Estimates for ideal, clean interfaces

## V<sub>3</sub>B<sub>2</sub>(201) [P4/mbm]/ScGe(010) [Cmcm]
surrogate r2SCAN+rVV10 results
work of separation per unit area: 2.94 J m-2

## Zn(0001) [P6<sub>3</sub>/mmc]/SrCaGe(100) [Pnma]
surrogate r2SCAN+rVV10 results
remark: this method failed a lab check: work of separation
work of separation per unit area: 1.13 J m-2

## P63/mmc V2AlC(0001) on Fm-3m Al(111)
surrogate r2SCAN+rVV10 results
work of separation per unit area: 4.99 J m-2

## PtCoO<sub>2</sub>(01-12) [R-3m]/FeSe<sub>2</sub>(101) [Pnnm]
surrogate r2SCAN+rVV10 results
remark: this method failed a lab check: work of separation
work of separation per unit area: 1.29 J m-2

## P63/mmc BaAgSb(0001) on Cmce LaOS(111)
surrogate r2SCAN+rVV10 results
work of separation per unit area: 0.93 J m-2

## Gd<sub>2</sub>BiO<sub>2</sub>(101) [I4/mmm]/HoHg(100) [Pm-3m]
surrogate r2SCAN+rVV10 results
work of separation per unit area: 2.41 J m-2

## ScGe<sub>2</sub>(010) [Cmcm]/Co<sub>2</sub>MnSi(211) [Fm-3m]
surrogate r2SCAN+rVV10 results
work of separation per unit area: 3.39 J m-2

## Mo(110) [Im-3m]/PtTe<sub>2</sub>(0001) [P-3m1]
surrogate r2SCAN+rVV10 results
work of separation per unit area: 2.2 J m-2

## Mg(0001) [P6<sub>3</sub>/mmc]/KF(100) [Fm-3m]
surrogate r2SCAN+rVV10 results
remark: this method failed a lab check: work of separation
work of separation per unit area: 0.28 J m-2

## Fm-3m InTe(111) on R-3m KLaO2(0001)
surrogate r2SCAN+rVV10 results
remark: this method failed a lab check: work of separation
work of separation per unit area: 0.42 J m-2

## C2/m TaAs2(20-1) on Fddd RuAl2(111)
surrogate r2SCAN+rVV10 results
remark: this method failed a lab check: work of separation
work of separation per unit area: 2.03 J m-2

## CuBSe<sub>2</sub>(101) [I-42d]/Cu<sub>2</sub>ZnSnS<sub>4</sub>(100) [I-4]
surrogate r2SCAN+rVV10 results
work of separation per unit area: 1.11 J m-2

## ZrGe(001) [Pnma]/NaYS<sub>2</sub>(0001) [R-3m]
surrogate r2SCAN+rVV10 results
remark: this method failed a lab check: work of separation
work of separation per unit area: 0.95 J m-2

## BaTe<sub>2</sub>(101) [I4/mcm]/SrH<sub>2</sub>(100) [Pnma]
surrogate r2SCAN+rVV10 results
work of separation per unit area: 0.9 J m-2

## Pt<sub>2</sub>Si<sub>3</sub>(10-10) [P6<sub>3</sub>/mmc]/ZrPtGe(100) [Pnma]
surrogate r2SCAN+rVV10 results
work of separation per unit area: 3.52 J m-2

## Nb<sub>5</sub>Ge<sub>3</sub>(110) [I4/mcm]/VNi<sub>3</sub>(001) [I4/mmm]
surrogate r2SCAN+rVV10 results
work of separation per unit area: 4.65 J m-2